Surrogate-model predictions

[ML-HSE06] GeO2 (P3121), interstitial Co, q = +1, α-quartz: diffusion barrier = 0.31 eV